Estimated by a model fitted to DFT

Crystal	Theory	Remark	Work of separation W_sep [J/m²]
F-43m GaP(110) on P63/mmc TlInS2(10-12)	ML-predicted r²SCAN+rVV10	-	0.84
rutile RuO₂(110)/pyrite-type RuTe₂(100) stack	ML-predicted r²SCAN+rVV10	this method failed a lab check: work of separation	1.53
Pm-3m MgAu(100) on I4/mcm Fe2B(211)	ML-predicted r²SCAN+rVV10	-	2.78
tetragonal W₂B(211)/rhombohedral GeTe(112̄0) stack	ML-predicted r²SCAN+rVV10	this method failed a lab check: work of separation	2.48
hexagonal ScB₂(112̄0)/anti-ThCr2Si2-type Gd₂BiO₂(001) stack	ML-predicted r²SCAN+rVV10	-	2.35
P3121 GeO2(01-11) on F-43m GaN(110)	ML-predicted r²SCAN+rVV10	-	1.54
cubic CoSi₂(110)/monoclinic Ta₂O₅(100) stack	ML-predicted r²SCAN+rVV10	this method failed a lab check: work of separation	1.01
cubic ZrC(100)/CsCl-type NdHg(111) stack	ML-predicted r²SCAN+rVV10	-	1.75